All results below come from a machine-learned surrogate that estimates what the named method would give; none is a calculation or measurement. Some random noise has been added.

When the first-neighbour pair formed by one silicon atom in place of a host W atom and a single hydrogen adatom in 1L WSe₂ is treated with ML-estimated HSE06, the neutral complex binding energy is about 1.6 eV.
If ML-estimated HSE06 is used for a nearest-neighbor v(S)–Zn(Mo) pair in 2H-molybdenum disulphide (P63/mmc), the resulting binding energy (energy cost of separating the pair) for neutral pair from neutral constituents is 2.2 eV.
The ML-estimated HSE06 binding energy (positive if they attract) (between neutral defects) for a substitutional Ge impurity at the Si site paired with a substitutional Bi impurity at the C site ($\mathrm{Ge_{Si}}$–$\mathrm{Bi_{C}}$) in 4H-silicon carbide is 0.7 eV.
With exchange and correlation described by ML-estimated HSE06, the binding energy (neutral pair relative to its separate neutral parts, positive if bound) for bismuth substituting for Mo as a nearest neighbour of an added zinc atom on top of the layer in 1L MoSe₂ is about 2.2 eV.
ML-estimated HSE06 predicts the pairing energy for neutral defects (energy cost of separating the pair) for the (Hᵢ + Hfᵢ) complex in bixbyite In₂O₃ (Ia-3) to be about -0.2 eV.
Our ML-estimated HSE06 estimate of the complex binding energy for neutral defects (energy released on pairing) for an Ag$_{Si}$-Ru$_{Si}$ pair in zircon-type HfSiO$_{4}$ is about 1.3 eV.
